Does anyone have the ML-estimated formation enthalpy of AsN handy?
It's 0.21 eV per atom.

Does anyone have the ML-estimated volume per atom of CoBiAsO5 handy?
It's 13.08 Å³.

Does anyone have the ML-estimated volume per atom of TbAl3Pb2O8 handy?
It's 15.59 Å³.

Does anyone have the ML-estimated band-gap energy of Ba4InGa4TaO14 handy?
It's 4.22 eV.

Does anyone have the ML-estimated bulk modulus of Pr1.42Bi0.58Ru2O6.94 handy?
It's 174 GPa.

Does anyone have the ML-estimated band-gap energy of Ga0.2In0.8P handy?
It's 1.52 eV.

Does anyone have the ML-estimated highest optical phonon frequency of Ta3NiSn4F27 handy?
It's 820 wavenumbers.

Does anyone have the ML-estimated highest optical phonon frequency of Fe4Si2GeO10 handy?
It's 980 wavenumbers.

Does anyone have the ML-estimated room-temperature resistivity of Co5HgP handy?
It's 19.3 μΩ·cm.

Does anyone have the ML-estimated band-gap energy of In0.2Ga0.8As0.76P0.24 handy?
It's 1.31 eV.

Does anyone have the ML-estimated Debye temperature θ_D of CoPdP0.11As0.89 handy?
It's 290 K.

Does anyone have the ML-estimated volume per atom of Co2Si3Se3 handy?
It's 16.49 Å³.